compound	space group	system	method	remark	transition level below conduction band (0/-1) [eV]
monoclinic As1 Ru1 S1	P2$_{1}$/c, #14	F at the S position ($\mathrm{F_{S}}$)	ML-r2SCAN with HSE06 band edges	further charges may be stable	0.41
tetragonal ordered MgTe$_{0.5}$Se$_{0.5}$	P$\bar{4}$m2, #115	F at the Se position ($\mathrm{F_{Se}}$)	ML-HSE06	further charges may be stable	0.56
trigonal N2 Zn1 Zr1	P3m1, #156	Cu at the Zn position ($\mathrm{Cu_{Zn}}$)	ML-r2SCAN with HSE06 band edges	further charges may be stable	2.55
triclinic Ag1 Al1 Mg2 Te4	P$\bar{1}$, #2	Mg-on-Al antisite ($\mathrm{Mg_{Al}}$)	ML-r2SCAN+rVV10 with HSE06 band edges	further charges may be stable	2.38
tetragonal ordered MgIn$_{0.5}$Al$_{0.5}$Te$_{2}$	I$\bar{4}$2m, #121	Mg vacancy ($\mathrm{V_{Mg}}$)	ML-DD-RSH-CAM	further charges may be stable	1.52
BaTaF7	Pa-3	Ti on Ta's site	ML-DD-RSH-CAM	further charges may be stable	6.44
tetragonal Pd1 S1	P4$_{2}$/m, #84	N at the S position ($\mathrm{N_{S}}$)	ML-HSE06	further charges may be stable	0.20
cubic In1 N4 Y3	F$\bar{4}$3m, #216	N-on-Y antisite ($\mathrm{N_{Y}}$)	ML-r2SCAN with HSE06 band edges	further charges may be stable	0.60
GaGeTe	R-3m	F on Te's site	ML-r2SCAN+rVV10 with HSE06 band edges	further charges may be stable	0.66
orthorhombic Ca4 Mg1 N6 Si2	Fddd, #70	Cu at the Mg position ($\mathrm{Cu_{Mg}}$)	ML-HSE06	further charges may be stable	2.01
tetragonal Ag1 Ge1 In1 O4	I$\bar{4}$, #82	In-on-Ge antisite ($\mathrm{In_{Ge}}$)	ML-DD-RSH-CAM	further charges may be stable	1.67
Sr2MgBiSb	Cmc21	Li on Sr's site	ML-r2SCAN+rVV10 with HSE06 band edges	further charges may be stable	1.17
orthorhombic K1 Li1 O3 Ti1	Cmcm, #63	O vacancy ($\mathrm{V_{O}}$)	ML-HSE06	further charges may be stable	0.43
tetragonal Ba1 Er2 O5 Pt1	P4/mbm, #127	Pt-on-Er antisite ($\mathrm{Pt_{Er}}$)	ML-HSE06	further charges may be stable; 4f levels left out	2.95
cubic N4 Si3	Fd$\bar{3}$m, #227	Re at the Si position ($\mathrm{Re_{Si}}$)	ML-HSE06	further charges may be stable	0.79
tetragonal ordered Mg$_{0.5}$Cd$_{0.5}$SiP$_{2}$	I$\bar{4}$, #82	O at the P position ($\mathrm{O_{P}}$)	ML-HSE06	further charges may be stable	0.59
tetragonal F1 P1 Sr1 Zn1	P4/nmm, #129	Ni at the Zn position ($\mathrm{Ni_{Zn}}$)	ML-HSE06	further charges may be stable	0.77
orthorhombic Mg1 O4 Se1	Cmcm, #63	Zn at the Mg position ($\mathrm{Zn_{Mg}}$)	ML-HSE06	further charges may be stable	0.26
Zn4MnSe5	P3m1	Se vacancy	ML-r2SCAN+rVV10 with HSE06 band edges	further charges may be stable	0.18
monoclinic As2 Mo1 O7	P2$_{1}$/c, #14	Nb at the Mo position ($\mathrm{Nb_{Mo}}$)	ML-r2SCAN with HSE06 band edges	further charges may be stable	2.56
SrBi2Ta2O9	Cmc21	Li on Sr's site	ML-r2SCAN with HSE06 band edges	further charges may be stable	3.03
rhombohedral Cu1 Ge1 P1 S1	R3m, #160	Ga at the Ge position ($\mathrm{Ga_{Ge}}$)	ML-HSE06	further charges may be stable	0.58
triclinic Ca4 N4 Ti1	P$\bar{1}$, #2	Pt at the Ti position ($\mathrm{Pt_{Ti}}$)	ML-r2SCAN with HSE06 band edges	further charges may be stable	0.79
LiNbO3-type MgSnO$_{3}$	-	Co at the Sn position ($\mathrm{Co_{Sn}}$)	ML-r2SCAN with HSE06 band edges	further charges may be stable	1.98
trigonal Mg1 Ni7 O8	P3m1, #156	Li at the Mg position ($\mathrm{Li_{Mg}}$)	ML-DD-RSH-CAM	further charges may be stable	4.03
triclinic ordered Hf$_{0.875}$Zr$_{0.125}$O$_{2}$	P1, #1	Nb at the Hf position ($\mathrm{Nb_{Hf}}$)	ML-DD-RSH-CAM	further charges may be stable	1.98
tetragonal As1 Bi1 O1 Zn1	P4/nmm, #129	Si at the As position ($\mathrm{Si_{As}}$)	ML-r2SCAN with HSE06 band edges	further charges may be stable	0.52
triclinic F8 Na2 Rb1 Sn1	P$\bar{1}$, #2	Sn vacancy ($\mathrm{V_{Sn}}$)	ML-DD-RSH-CAM	further charges may be stable	3.25
monoclinic O3 Pd1 Se1	P2$_{1}$/m, #11	F at the O position ($\mathrm{F_{O}}$)	ML-r2SCAN+rVV10 with HSE06 band edges	further charges may be stable	1.32
hexagonal Nb1 O2 Sc1	P6$_{3}$/mmc, #194	H interstitial ($\mathrm{H_{i}}$)	ML-DD-RSH-CAM	further charges may be stable	0.41
orthorhombic Be1 Te2 Zn1	Pmn2$_{1}$, #31	Li at the Zn position ($\mathrm{Li_{Zn}}$)	ML-HSE06	further charges may be stable	2.52
CaBi2O4	C2/c	V on Bi's site	ML-r2SCAN with HSE06 band edges	further charges may be stable	0.72